| crystal | symmetry | case | method | remark | result |
|---|---|---|---|---|---|
| Sc3MgAg2 | Pmn21 | (010) surface | ML-r2SCAN meta-GGA | - | surface energy 1.23 J/m2 |
| CoIr3 | P6_3/mmc | - | ML-DFT (PBEsol) | - | shear modulus 153 GPa |
| NiGeF6 | R-3 | at a temperature of 300 K | ML-r²SCAN+U | - | isotopically pure lattice thermal conductivity 9.4 W/(m K) |
| Y4Ir3Cu (112) surface | P4/mmm | - | an ML model of the study of adsorption in HSE06 (starting from r²SCAN's structures) | - | adsorption energy of Cl by HSE06 -2.58 eV |
| amorphous Ge41As34Se25 | - | - | ML-r²SCAN+rVV10 | a learned potential made the glass | formation energy 0.01 eV/atom |
| Al6Cu2Te16Pb3W | Pban | - | ML-HSE06 hybrid DFT | - | predicted band gap 0.98 eV |
| KBPO4F | Cc | at a temperature of 300 K | ML-r2SCAN meta-GGA | - | isotopically pure lattice thermal conductivity 2.42 W/(m K) |
| TaRu(110)/LaOF(101) contact | - | - | ML-r²SCAN+rVV10 with HSE06 band edges | this method failed a lab check | electron barrier 2.54 eV |